Estimates for ideal, clean interfaces

Q: What does estimated r2SCAN+rVV10 give for ScSe(100) (Fm$\bar{3}$m) on a MgB$_9$N(0001) (R$\bar{3}$m) substrate (remark: this method failed a lab check: work of separation)?
A: The separation work is 1.36 J/m2.

Task: estimate the estimated r2SCAN+rVV10 result for I4/mmm Pt2Si(100) on P63/mmc Pt2Si3(10-10).
Answer: separation work 2.55 J/m2

Task: estimate the estimated r2SCAN+rVV10 result for Ti(0001) (P6$_3$/mmc) on a VTc(111) (Pm$\bar{3}$m) substrate.
Answer: separation work 5.32 J/m2

Q: What does estimated r2SCAN+rVV10 give for ErNiSb(110) (F$\bar{4}$3m) on a NiF$_2$(100) (P4$_2$/mnm) substrate?
A: The separation work is 1.19 J/m2.

Q: What does estimated r2SCAN+rVV10 give for Mg(0001) (P6$_3$/mmc) on a HfO$_2$(111) (Fm$\bar{3}$m) substrate (remark: this method failed a lab check: work of separation)?
A: The separation work is 0.57 J/m2.

Q: What does estimated r2SCAN+rVV10 give for I4/mmm TiAl3(101) on I-42m Cu2ZnSiTe4(103) (remark: this method failed a lab check: work of separation)?
A: The separation work is 1.95 J/m2.

Task: estimate the estimated r2SCAN+rVV10 result for Ta(111) (Im$\bar{3}$m) on an In$_6$WO$_{12}$(0001) (R$\bar{3}$) substrate (remark: this method failed a lab check: work of separation).
Answer: separation work 3.12 J/m2

Task: estimate the estimated r2SCAN+rVV10 result for Nb$_5$Ge$_3$(211) (I4/mcm) on a TlInS$_2$(0001) (P6$_3$/mmc) substrate (remark: this method failed a lab check: work of separation).
Answer: separation work 1.16 J/m2